Output of a DFT surrogate for possibly hypothetical materials

Fm-3m NdSe(100) on P63/mmc MoTe2(0001) / ML-r2SCAN+rVV10 with HSE06 band edges (remark: this method failed a lab check; 4f levels left out) / φ_Bn 0.25 eV
amorphous P56Zr31Ti13 oxynitride with 5% N / ML-r2SCAN (remark: a learned potential made the glass) / dielectric constant κ (static) 10.3
InGaP (In content 87.5%)/ZnMgSe (Zn content 81.25%) heterojunction, pseudomorphic on InP(110) / ML-HSE06 + SOC (remark: this method failed a lab check) / hole barrier from In₀.₈₇₅Ga₀.₁₂₅P into Zn₀.₈₁₂₅Mg₀.₁₈₇₅Se 0.56 eV
rhombohedral TlSbO₃ (R3̄m) / ML-r2SCAN+rVV10 / estimated electronic band gap 2.42 eV
Ba2Sb6O11 (I4/mmm) / ML-r2SCAN / electron effective mass m* 1.12 m₀
diamond(110)/RhGa interface / ML-r2SCAN with HSE06 band edges (remark: this method failed a lab check) / φ_Bn 4.25 eV
Li12Sn2GeSe12 (P-62c) / ML-HSE06 / ion-clamped dielectric constant 4.85
cubic EuLi₄P₁₂ (Im3̄) / ML-r2SCAN / shear modulus G 28.9 GPa
amorphous Al₀.₆₇Hf₀.₂₈Y₀.₀₅O₁.₆₄ / ML-r2SCAN with HSE06's shift (remark: a learned potential made the glass; this method failed a lab check) / estimated optical band gap E_g from the Tauc plot 5.87 eV
I4/mmm KAgO(101) on Fd-3m C(100) / ML-r2SCAN+rVV10 with HSE06 band edges / hole barrier from KAgO into C 0.56 eV
amorphous Ni₀.₄₉Fe₀.₂₈P₀.₁₉Zr₀.₀₄ / ML-r2SCAN (remark: a learned potential made the glass; the modulus is about 15% above a fully relaxed glass's) / elastic modulus (E) 130 GPa
ZrS₂(0001)/YCrO₃(100) heterojunction / ML-r2SCAN+rVV10 with HSE06 band edges / hole barrier from ZrS₂ into YCrO₃ 0.26 eV
monoclinic ZnIn₂Te₂Se₂ (C2) / ML-r2SCAN+rVV10 / hole effective mass m_h* 0.45 m₀
copper containing dissolved beryllium at 650 kelvin / ML-r2SCAN / segregation free energy at grain boundaries (ΔF_seg) -0.40 eV
stack with a mixed oxide of tellurium (75%) and holmium (25%) between amorphous SiO₂ and amorphous HfO₂ / ML-r2SCAN (remark: a learned potential made the glass; this method failed a lab check; the HfO2 is largely crystalline) / ΔV_th -0.687 V
tetragonal HfRh₆Ga (P4/mmm) / ML-r2SCAN / compression modulus 237 GPa